Estimated by a model fitted to DFT

1. hexagonal ZrNi3(10-11) on a L12 VRh3(100) substrate: ML-predicted r2SCAN+rVV10 interfacial work of separation 5.41 J m⁻²
2. orthorhombic Te2SO7(010) on a hexagonal KSnAs(10-10) substrate: ML-predicted r2SCAN+rVV10 interfacial work of separation 0.42 J m⁻²
3. tetragonal ZrH2(101) on a zircon-type HfSiO4(110) substrate: ML-predicted r2SCAN+rVV10 (remark: this method failed a lab check: work of separation) interfacial work of separation 0.93 J m⁻²
4. tetragonal Ta5Si3(211) on a GaSe(0001) (P63/mmc) substrate: ML-predicted r2SCAN+rVV10 (remark: this method failed a lab check: work of separation) interfacial work of separation 0.66 J m⁻²